At the ML-HSE06 level, Pr$_{4}$PdO$_{7}$ in C2/m, #12 (remark: 4f levels left out) shows a predicted E$_{g}$ of 1.84 eV.

At the ML-PBE0 level, Ba3Y9Cu2B3O24 in P21/m shows a predicted E$_{g}$ of 2.96 eV.

At the ML-HSE06 level, RbNp$_{2}$F$_{7}$ in Cmmm, #65 shows a predicted E$_{g}$ of 3.83 eV.

According to ML-HSE06, ReSiB in I4mm, #107 has a predicted E$_{g}$ of 0.17 eV.

According to ML-HSE06, Sc$_{31}$TiN$_{32}$(N$_{2}$)$_{16}$ in Cm, #8 has a predicted E$_{g}$ of 0.09 eV.

According to ML-HSE06 with spin-orbit coupling, Tc$_{3}$Bi$_{8}$As$_{4}$ in P321, #150 has a predicted E$_{g}$ of 0.00 eV.

According to ML-HSE06, Na$_{3}$TaF$_{8}$ (sodium octafluorotantalate) in C2/c, #15 has a predicted E$_{g}$ of 7.37 eV.

According to ML-HSE06, LaPtSb in Imma, #74 has a predicted E$_{g}$ of 0.00 eV.

According to ML-HSE06, Na$_{2}$Li$_{6}$ZrMn$_{3}$Sn$_{3}$O$_{15}$ in P2$_{1}$/c, #14 has a predicted E$_{g}$ of 2.80 eV.

At the ML-HSE06 level, BaFe$_{2}$(SO$_{3}$)$_{4}$ in P2/c, #13 shows a predicted E$_{g}$ of 2.97 eV.

According to ML-HSE06, CuAs$_{2}$O$_{6}$ in C2/m, #12 has a predicted E$_{g}$ of 3.64 eV.

At the ML-HSE06 level, ErMnAs in P6$_{3}$/mmc, #194 (remark: 4f levels left out) shows a predicted E$_{g}$ of 0.00 eV.

According to ML-HSEsol, Ba$_{35}$Li$_{2}$Lu$_{2}$HgO$_{40}$ in P3m1, #156 has a predicted E$_{g}$ of 3.01 eV.

According to ML-DD-RSH-CAM with spin-orbit coupling, MoWSeS3 in P3m1 has a predicted E$_{g}$ of 1.02 eV.

According to ML-HSE06, FeNiSb6 in C2/m has a predicted E$_{g}$ of 0.05 eV.

According to ML-HSE06, Ca$_{2}$SnGeSi$_{2}$O$_{10}$ in C2, #5 has a predicted E$_{g}$ of 5.53 eV.